Estimates for ideal, clean interfaces

| compound | method | remark | result |
|---|---|---|---|
| Be(0001) on TiSi-ended Ti5Si3(10−11) (Mn5Si3 structure) | ML-r2SCAN+rVV10 | this method has passed no lab check, and failed one on pairs that react | interfacial cleavage energy 2.6 J m-2 |
| lithium telluride (111) covered by Gd3BiO3(100) | ML-r2SCAN+rVV10 | - | work of separation (WoS) 0.47 J m-2 |
| silver(111) covered by NdCd(110) | ML-r2SCAN+rVV10 | - | work of separation (WoS) 2.01 J m-2 |
| W(110) on MgF2(101) (rutile structure) | ML-r2SCAN+rVV10 | this method failed a lab check: a work of adhesion's change between two substrates | interfacial cleavage energy 0.78 J m-2 |
| V(110) on NbO(110) (niobium monoxide structure) | ML-r2SCAN+rVV10 | this method has passed no lab check, and failed one on pairs that react | interfacial cleavage energy 4.08 J m-2 |
| LaPd3(110) covered by zirconium disilicide (021) | ML-r2SCAN+rVV10 | - | work of separation (WoS) 3.29 J m-2 |
| P63/mmc Os(0001) on Pbcn W2C(010) | ML-r2SCAN+rVV10 | - | work of separation (WoS) 5.66 J m-2 |
| chromium nitride (100) covered by copper antimony disulfide (001) | ML-r2SCAN+rVV10 | - | work of separation (WoS) 0.88 J m-2 |
| TmTl(111) covered by thorium monotelluride (100) | ML-r2SCAN+rVV10 | - | work of separation (WoS) 2.36 J m-2 |
| palladium(001) deposited on Ti-ended titanium tin carbide (0001) | ML-r2SCAN+rVV10 | this method has passed no lab check, and failed one on pairs that react | interfacial cleavage energy 5.62 J m-2 |
| PrMg(110) covered by TaIr3(111) | ML-r2SCAN+rVV10 | - | work of separation (WoS) 3.49 J m-2 |
| P-6m2 NbN(10-10) on Fm-3m PrN(100) | ML-r2SCAN+rVV10 | this method failed a lab check: work of separation | work of separation (WoS) 1.44 J m-2 |
| Ti4O5(001) covered by molybdenum monoboride (001) | ML-r2SCAN+rVV10 | - | work of separation (WoS) 2.85 J m-2 |
| bcc tungsten(110) covered by niobium phosphide (101) | ML-r2SCAN+rVV10 | - | work of separation (WoS) 4.48 J m-2 |
| copper monotelluride (001) covered by PdCoO2(01-12) | ML-r2SCAN+rVV10 | - | work of separation (WoS) 0.55 J m-2 |
| neodymium monotelluride (100) covered by arsenic(0001) | ML-r2SCAN+rVV10 | - | work of separation (WoS) 0.75 J m-2 |